In place of calculations or measurements, all entries below give a machine-learned model's estimate of what the named method would yield. Some random noise has been added.

[estimated r2SCAN+rVV10] The impurity-modified work of separation for the W(110)-on-anti-rutile-type Ti2N(111) interface carrying 8.3e14 atoms/cm² of Mn (remark: this method has passed no lab check, and failed one on pairs that react) is 4.0 J/m2.
Modelling the CuPd(110)/PdCoO2(01-12) (delafossite structure) interface after the addition of Si impurities at 5.8e14 cm⁻² (remark: not checked against measurements) with estimated r2SCAN, one finds that the separation energy per unit area (after relaxation, impurity kept on the side that minimizes the energy) is about 1.8 J/m².
Within estimated r2SCAN, the interfacial work of separation for the Ru(0001)/tugarinovite-type MoO2(-101) interface after the addition of C impurities at 7.4e14 cm⁻² (remark: not checked against measurements) comes to about 0.8 J/m².
The work of separation after relaxation that estimated r2SCAN assigns to a layer of Ag(111) on a substrate of ζ-Fe2N-type W2C(111) with an amount of O equivalent to 0.54 ML sandwiched between them (remark: not checked against measurements) is about 0.6 J/m².
In estimated r2SCAN, the relaxed adhesion energy (work per area to split the interface, minimized over which surface keeps the impurity) associated with the Pb(111)/Nb-ended aluminium diboride-type NbB2(0001) stack with 4.0e14 atoms/cm² of S between the layers (remark: not checked against measurements) is 0.8 J/m2.
The short answer is that the estimated r2SCAN+rVV10 work of separation after relaxation for ZrSiO4(101) (zircon structure) covered first with 1.2e15 F atoms per square centimetre and then with Sn(100) (remark: this method failed a lab check: a work of adhesion's change between two substrates) is 1.78 J/m2.
In the estimated r2SCAN+rVV10 description of an interface holding 1 ML of B between Sc(0001) and B-ended aluminium diboride-type HfB2(0001) (remark: this method has passed no lab check, and failed one on pairs that react), the relaxed work of separation is 4.6 J/m2.
Estimated r2SCAN+rVV10 | Cu(111) bonded to YF3(010) (β-YF3 structure) with C at 0.40 monolayer coverage in between (remark: this method failed a lab check: a work of adhesion's change between two substrates) | relaxed adhesion energy (work per area to split the interface, minimized over which surface keeps the impurity) | 0.42 J/m2
With estimated r2SCAN+rVV10, the relaxed film-substrate work of separation for the Sn(100)/NbO(110) (niobium monoxide structure) junction incorporating N at a coverage of 1.06 ML (remark: this method has passed no lab check, and failed one on pairs that react) is 0.9 J/m².
Note that the estimated r2SCAN interfacial work of separation (both surfaces relaxed, impurity retained by the one that binds it more strongly) for Sn-ended 211 MAX-type Zr2SnC(0001) covered first with F at a coverage of 0.64 ML and then with Pb(001) (remark: not checked against measurements) is 0.8 J/m².
